- silver praseodymium tungsten oxide AgPrW2O8 (C2, no. 5): ML-r2SCANh static dielectric constant 14.7
- lanthanum tantalum bismuth oxide La2Ta2Bi2O11 (R-3c, no. 167): ML-r²SCAN static dielectric constant 79
- C28H30N4NiO8 (P-1): ML-r2SCAN+D4 static dielectric constant 4.09
- Cd2SeI2 (Cmc2_1, no. 36): ML-r²SCAN static dielectric constant 8.1
- CaGa2Sb2(PO4)6 (Cc, no. 9): ML-r2SCAN+U and HSE06 static dielectric constant 7.7
- Ba2TiNb2WO12 (P3, no. 143): ML-r2SCANh static dielectric constant 17.4
- La5Tc2O12 (C2/m): ML-r2SCAN+U static dielectric constant 20.1
- potassium molybdenum oxide K2Mo3O10 (P-62m, no. 189): ML-r²SCAN static dielectric constant 14.6
- Rb3InSb2 (Ibam): ML-r2SCANh static dielectric constant 10.9
- SrCo2Sb4O14 (P42/mnm): ML-r2SCAN and HSE06 static dielectric constant 14.5
- Ta2AsPO10 (P2_1/c, no. 14): ML-r²SCAN static dielectric constant 16.5
- SrCdO2 (P3121): ML-r²SCAN static dielectric constant 13.0
- CrSeBr3 (C2/c, no. 15): ML-r2SCAN+U+rVV10 and HSE06 static dielectric constant 6.6
- lithium cobalt vanadium oxide LiCoVO4 (Cmcm, no. 63): ML-r2SCAN+U, with HSE06's ε∞ static dielectric constant 10.0
- Mo32OS63 (P3m1): ML-r²SCAN static dielectric constant 12.2
- Hf7Ta(P2O7)8 (P1, no. 1): ML-r2SCAN, with HSE06's ε∞ static dielectric constant 7.5
- C15H10Br2O (P-1, no. 2): ML-r2SCAN+U and HSE06 static dielectric constant 3.95
- MnSn7O8 (F-43m): ML-r2SCAN+rVV10 static dielectric constant 10.9
- calcium chloride CaCl2 (Fm-3m, no. 225): ML-PBE0 static dielectric constant 8.4
- ZnGa2Si5WO17 (P2/c, no. 13): ML-r2SCAN+U and HSE06 static dielectric constant 8.1
- AlGeSbS4 (P-1, no. 2): ML-r2SCAN+rVV10 static dielectric constant 17.8
- Cs2Li8Al10HfGe9O40 (P1): ML-HSE static dielectric constant 6.8
- cobalt titanium oxide CoTiO3 (P-31m, no. 162): ML-HSE static dielectric constant 23.6
- AuAsTe (Pca2_1, no. 29): ML-r2SCAN and r2SCAN+rVV10 static dielectric constant 22.4